Cd0.5Mg0.5Te/Cd0.5625Mg0.4375Te heterostructure on a (110) CdTe substrate | ML-HSE06+SOC (remark: this method failed a lab check) | conduction-band edge of the second layer above that of the first layer -0.06 eV